# Properties predicted by machine learning for materials that may not exist (not calculations)

formula, space group, system, functional, remark, result
Li6AtBr5, C2/m, -, ML-r²SCAN, -, hole mass 1.32 m_e
amorphous La1O0.91N0.39 on Ge, -, -, ML-r2SCAN with hybrid band edges, a learned potential made the glass; this method failed a lab check, electron barrier 1.39 eV
WFe5Mg2, P-4m2, -, ML-r²SCAN, -, plasma frequency 2.87 eV
Ca2ZnCuO5, Cmc2_1, -, ML-r²SCAN, -, plasma frequency 1.51 eV
Au3Cu on 4H-SiC(0001), -, -, ML-r2SCAN with HSE06 band edges, this method failed a lab check, electron barrier 1.66 eV
Hf2Cd3GeN6, R-3, -, ML-r2SCAN+rVV10, -, bulk modulus 186 GPa
Y16Ni15TiO48, P-1, (1-10) surface plane, ML-r²SCAN, -, surface energy 1.53 J/m2
Ta3B4 contact to AlGaN2(000-1), -, -, ML-r2SCAN with HSE06 band edges, this method failed a lab check, electron barrier 1.50 eV